Machine-learning estimates, not calculations

Crystal & Space group & System & Functional & Result \\
\hline
tetragonal ZrO2 & - & Si(i) in the +2 charge state & ML-predicted r2SCAN & migration barrier 1.76 eV \\
zinc-blende ZnTe & - & interstitial Zr [+4] & ML-predicted r2SCAN & kinetic barrier to long-range diffusion 1.65 eV \\
zinc-blende CdTe & - & +3 state of F_Te–V_Te pair & ML-estimated HSE06 & migration energy 1.17 eV \\
zinc-blende BAs & - & interstitial Pt atoms in charge state 0 & ML-estimated r2SCAN & migration barrier 1.23 eV \\
zinc-blende ZnSe & - & +4 state of Mo on interstitial sites & surrogate r2SCAN & migration barrier 1.47 eV \\
YOF & R-3m & interstitial Pt atom in charge state +1, rhombohedral & ML-HSE06 & activation energy for migration 1.62 eV \\
zinc-blende GaP & - & interstitially diffusing C with charge -2 & ML-r2SCAN & activation energy for migration 1.14 eV \\
LaAlO3 & - & 0 state of Cu_int, rhombohedral & surrogate HSE06 & kinetic barrier to long-range diffusion 1.22 eV \\
SiGe, ordered as zinc blende (the real alloy is random) & - & Pd_int carrying total charge +2 & ML-HSE06 & migration energy 0.71 eV \\
zinc-blende InP & - & +4 state of vacancy-mediated Te_P (V_P partner) & ML-estimated HSE06 & migration barrier 2.07 eV \\
SnO2 & P42/mnm & diffusing Co interstitials in the +1 charge state, rutile & ML-r2SCAN & migration barrier 0.5 eV \\
SiC & P63mc & diffusing Cd interstitials carrying total charge +2, 4H & ML-HSE06 & hopping barrier for long-range diffusion 1.45 eV \\
ZnS & - & interstitial Pt carrying total charge +1, zinc-blende & ML-r2SCAN & activation energy for migration 0.44 eV \\
LiTaO3 & R3c & Ge migration by the interstitial mechanism, rhombohedral, charge +2 & surrogate r2SCAN & kinetic barrier to long-range diffusion 1.37 eV \\
HfO2 & - & Fe in interstitial configuration, q = +2, polar orthorhombic & surrogate r2SCAN & migration enthalpy 2.69 eV \\
MgO & - & interstitially diffusing N in charge state +3, rock-salt & ML-predicted r2SCAN & activation energy for migration 1.36 eV \\